Formula  Space group  Theory  Result
rhombohedral Pb2Mn3O8  No. 166  ML-r²SCAN, quasi-harmonic to first order  mean linear thermal expansion coefficient at 300 K from r2SCAN 7.1 ×10⁻⁶ K⁻¹
RuGeO4  I41md  ML-r²SCAN, quasi-harmonic to first order  mean linear thermal expansion coefficient at 300 K from r2SCAN 4.4 ×10⁻⁶ K⁻¹
zinc-blende CaTe  -  ML-r²SCAN+rVV10  mean linear CTE at 300 K 5.0 ×10⁻⁶ K⁻¹
orthorhombic PrGeAs  No. 63  ML-r²SCAN+rVV10, quasi-harmonic to first order  mean linear thermal expansion coefficient at 300 K from r2SCAN 12.0 ×10⁻⁶ K⁻¹